Estimates from a network trained on simulations for real and hypothetical materials (not calculations)

compound & symmetry & system & method & remark & result \\
\hline
TiRhGe & P-62c & - & ML-r2SCAN & without LO-TO splitting & highest zone-center phonon 295 cm-1 \\
triclinic RhTlCs2F6 & No. 1 & cesium vacancy & ML-r2SCAN with HSE06 band edges & further charges may be stable & transition level above valence band (0/-1) 1.26 eV \\
a-Si0.65Al0.15Sc0.13La0.07O1.305N0.347 & - & - & ML-r2SCAN & a learned potential made the glass & estimated gap with tail states 3.39 eV \\
amorphous 26.6Y2O3–36.7CaO–20.3TiO2–16.5HfO2 (mol%) & - & - & ML-r2SCAN & a learned potential made the glass & static dielectric constant 18.1 \\
tetragonal WSi2 (110) on top of rhombohedral TlBiTe2 (0001) & - & - & ML-r2SCAN+rVV10 with HSE06 band edges & this method failed a lab check & electron barrier -0.47 eV \\
amorphous As16Ge18S66 & - & - & ML-HSE06 & a learned potential made the glass & estimated gap without tail states 3.03 eV \\
trigonal MoTl2O4 & No. 164 & - & ML-r2SCAN & without LO-TO splitting & highest zone-center phonon 910 cm-1 \\
(0001)-oriented trigonal Ca5K2Si4Se8 surface & No. 164 & - & ML-r2SCAN+rVV10 & - & ionization potential 1.75 eV \\
(021)-oriented orthorhombic Zn2PtPr4 surface & No. 65 & - & ML-r2SCAN & - & work function 2.83 eV \\
amorphous Zr44Ni32Si15Al9 oxide & - & - & ML-r2SCAN+rVV10 & a learned potential made the glass & Young's modulus 119 GPa \\
(112)-oriented orthorhombic Fe2Ca surface & No. 74 & - & ML-r2SCAN & - & work function 2.96 eV \\
a-As53Te42Se5 & - & - & an ML model of a learned potential & - & density 5.19 g/cm³ \\
triclinic AlSO2Cl3 & No. 2 & - & ML-r2SCAN+rVV10 & - & hole mass 8.3 m_e \\
Ga0.75Al0.25N/Al0.8125In0.1875N heterostructure grown on GaN(0001) & - & - & ML-HSE06 + SOC & this method failed a lab check & hole barrier from the first layer into the second 0.11 eV \\
monoclinic UInCsTe3 & No. 11 & - & ML-r2SCAN, quasi-harmonic to first order & - & mean linear thermal expansion at 300 K by r2SCAN 19.8 10⁻⁶/K \\
a-Zr39Ge11Te50 & - & - & ML-r2SCAN & a learned potential made the glass & static dielectric constant 20.7 \\